crystal; symmetry; system; theory; remark; E(−/0) - E_VBM [eV]
orthorhombic Ag2CdSnSe2S2; Fmm2; Cu substituting for Cd (CuCd); ML-hybrid DFT (HSE06); further charges may be stable; 0.26
trigonal Na3DySb2; P-3m1; Mg substituting for Dy (MgDy); ML-hybrid DFT (HSE06); "further charges may be stable; 4f levels left out"; 0.00
BaHfSe3; Pnnm; N on Se's site; ML-r²SCAN with HSE06 band edges; further charges may be stable; 0.06
monoclinic AgCdInSe3; Cm; Co substituting for In (CoIn); ML-DD-RSH-CAM; further charges may be stable; 0.09
CdZnSe2; P-4m2; Li on Zn's site; ML-r²SCAN+rVV10 with HSE06 band edges; further charges may be stable; 0.06
monoclinic SiO(O2); C2/c; In substituting for Si (InSi); ML-r²SCAN with HSE06 band edges; further charges may be stable; 2.30
triclinic Na2HfSi2O7; P-1; Al substituting for Hf (AlHf); ML-DD-RSH-CAM; further charges may be stable; 3.02
trigonal Pb2(BO3)Br; P321; N substituting for O (NO); ML-r²SCAN with HSE06 band edges; further charges may be stable; 1.57